| Formula | Symmetry | System | Functional | Remark | Result |
|---|---|---|---|---|---|
| Hf8MgBe16Bi7O48 | P-1 | - | ML-DFT (r2SCAN) | - | universal elastic anisotropy index 0.202 |
| YLaSb2Te2 | P4mm | - | ML-r2SCAN+rVV10 | - | ε″ (interband, 0.75 eV) 10.4 |
| ThY2P | R-3m | - | ML-r2SCAN+rVV10 | - | reflectivity at 650 nm 50.7 % |
| cubic CdTe(110)/tetragonal CdZnTe2(112) [zincblende (110)] | - | - | ML-r2SCAN+rVV10 | - | minimum distance across the interface d_min 2.76 Å |
| Li2Tm2Te | P-6m2 | - | ML-r2SCAN+rVV10 | - | solar absorptance αs (opaque) 54.2 % |
| UBaGe2O8 | Cmcm | - | ML-r2SCAN+SOC | - | magnitude of the valence-band spin splitting 0.00 meV |
| Cu10AlSi6O21 | Pmmm | - | ML-DFT (r2SCAN) | - | maximum on-site magnetic moment 0.45 μB |
| KSbSe2 | Ima2 | - | ML-r2SCAN+rVV10 and r2SCAN | - | average LO phonon energy 18.5 meV |
| Cs3AsS3 | P2_13 | at 300 K | ML-r2SCAN+rVV10 | - | phonon thermal conductivity 0.37 W/m·K |
| La2Ir2In | C2/c | - | ML-DFT (r2SCAN) | - | largest intraband plasma frequency 2.43 eV |
| rhombohedral Sb(0001) on top of orthorhombic GdGaO3(001) | - | - | ML-r2SCAN+rVV10 with HSE06 band edges | this method failed a lab check; 4f levels left out | Schottky barrier height for holes 3.24 eV |
| Sn3ZnBr12 | P-1 | - | ML-hybrid DFT (HSE06) | - | predicted smallest direct band-gap energy Eg,dir 2.26 eV |
| Al3AgP2Se2 | P-4m2 | at 300 K | ML-DFT (r2SCAN) | - | κL at 100 nm grain size 2.40 W/m·K |
| WTiO4 | P2_1/m | point defect Al_{Ti} | ML-r2SCAN, against HSE06's band edges | - | deepest defect transition level, from the nearer of the VBM and CBM 0.305 eV |
| AgFe3Ta4 | P4/mmm | - | ML-DFT (r2SCAN) | - | average elastic wave velocity vm 2.44 km s⁻¹ |
| Hf7Ca2O16 | P-31c | - | ML-DFT (r2SCAN) | - | average volume per atom 12.1 Å^3/atom |